Q: What does ML-r2SCAN+rVV10 give for non-crystalline Si0.62Sr0.24Al0.14O1.69 (remark: a learned potential made the glass)?
A: The mass per unit volume is 2.96 g/cc.